Machine-learned estimates follow: all values approximate what the named method would give, and none is a calculation or measurement. Some random noise has been added.

Result for the LaSn3 (relaxed from COD 5910073)/Si(110) interface with the Te-on-Si substitution (remark: an idealized interface), surrogate r²SCAN level, segregation energy (dopant energy at the best interface site minus that inside the semiconductor): about -2.7 eV.
The table lists the surrogate HSE06 complex binding energy (neutral pair from neutral constituents, isolated defects minus complex) for a Ca–Te defect pair (Ca_Si–Te_Si) in silicon as 2.9 eV.
[surrogate HSE06] The binding energy (positive if they attract) (between neutral defects) for a Bi–Hf defect pair (Bi_W–Hf_W) in 2H-WSe2 (P63/mmc, #194) is about 0.42 eV.
Evaluating the binding energy Eb for neutral pair from neutral constituents (energy released on pairing) for O on C's site next to interstitial Nb in C (Fd-3m) with surrogate HSE06 gives about 7.35 eV.
Within the surrogate r2SCAN+rVV10 approximation, the separation energy per unit area (after relaxation, impurity kept on the side that minimizes the energy) for an overlayer of Mo(110) on Ru-terminated RuSi(111) with 0.38 ML of H at the buried interface (remark: this method has passed no lab check, and failed one on pairs that react) takes the value 3.4 J m⁻².
Based on surrogate HSE06, the binding energy (positive if they attract) (between neutral defects) for a Sc–vacancy defect pair (Sc_i–V_N) in β-Si3N4 (P6_3/m, No. 176) is estimated at 2.3 eV.
Question: For oxygen on a lattice site next to carbon on a lattice site (O_Ge–C_Ge) in α-germanium, what is the binding energy (positive if they attract) (between neutral defects) in surrogate HSE06? Answer: 0.3 eV.
If you need the best-site segregation energy (interface minus semiconductor interior) for a single H interstitial at the interface that Ge(111) forms with Na (remark: an idealized interface), surrogate r²SCAN gives -1.37 eV.
In the surrogate HSE06 description of the Mg3V complex in diamond-cubic Ge (Fd-3m) after capturing Cu at an interstitial site, the trap binding energy (last interstitial only, all species neutral, positive if trapped) is about 2.1 eV.
For Cd on Ge's site next to H on Ge's site in diamond-cubic Ge (Fd-3m), the surrogate HSE06 E_bind (neutral pair from neutral constituents, isolated defects minus complex) is about 1.8 eV.
The surrogate r²SCAN functional places the relaxed work of adhesion for the Cd(0001)/tetragonal zirconia-structured ZrO2(101) interface after the addition of 1/2 ML of Zr (remark: not checked against measurements) at 1.7 J m⁻².
For one Cr atom in an interstitial position at an interface site in the Ni3Sn4/Si(100) stack (remark: an idealized interface), surrogate r²SCAN gives the minimum segregation energy (interface minus semiconductor interior, at the most favourable site) as -1.8 eV.
For Pt at an interstitial site where Er meets Si(110) (remark: an idealized interface), we find the surrogate r²SCAN interface segregation energy (referenced to the dopant inside the semiconductor, negative if the best interface site attracts it) to be -2.58 eV.
The table lists the surrogate r²SCAN dopant segregation energy for substitutional C at the interface of Ge(111) with an overlayer of PdGe (remark: an idealized interface) as -0.63 eV.
Method: surrogate HSE06; property: binding energy (positive if they attract) (between neutral defects); structure: the nickel–silicon complex (Ni$_{\mathrm{Ti}}$–Si$_{\mathrm{O}}$) in rutile TiO$_{2}$ (P4$_{2}$/mnm); value: 2.1 eV.
Checked the surrogate HSE06 binding energy (positive if they attract) (between neutral defects) for substitutional La adjacent to substitutional vanadium in diamond-cubic germanium (Fd-3m) and got 2.31 eV.
Checked the surrogate HSE06 incremental binding energy (separate cluster and interstitial minus the combined complex, all neutral) for the Al_i defect held at a vacant site bordered by two P in substitutional positions in Ge and got 4.84 eV.
Evaluating the relaxed work of adhesion for the Hf(0001)-on-polar orthorhombic hafnia-structured ZrO2(210) interface carrying a sheet density of 1.3e15 N atoms per cm² (remark: this method failed a lab check: a work of adhesion's change between two substrates) with surrogate r2SCAN+rVV10 gives about 1.98 J m⁻².
